Machine-learning estimates, not calculations

Cu (111)/CeO$_{2}$ (110) / ML-estimated r²SCAN+rVV10 (remark: this method failed a lab check: a work of adhesion's change between two substrates) / ideal work of separation 1.24 J m-2
Cu (111)/InTaO$_{4}$ ($\bar{1}$11) / ML-estimated r²SCAN+rVV10 (remark: this method failed a lab check: a work of adhesion's change between two substrates) / ideal work of separation 1.11 J m-2
PaAs (100) (Fm$\bar{3}$m) grown on LaRh (010) (Cmcm) / ML-estimated r²SCAN+rVV10 / ideal work of separation 2.03 J m-2
P4/mmm CoPt(100) on R3m RbIO3(11-20) / ML-estimated r²SCAN+rVV10 (remark: this method failed a lab check: work of separation) / ideal work of separation 2.22 J m-2